Within ML-r2SCAN and r2SCAN+rVV10, Bi2SnSe4 (space group R-3m) is found to have a high-frequency relative permittivity of 19.4.

Within ML-DFT-HSE06, Ge2MoO7 (space group P1) is found to have a high-frequency relative permittivity of 3.57.

Within ML-r2SCAN and HSE06, CaMgCr2Se2O12 (space group Cc) is found to have a high-frequency relative permittivity of 3.94.

HgZnTe2 (space group P2_1/m) was studied in ML-DFT-r2SCAN, where its ε∞ (r2SCAN) equals 10.2.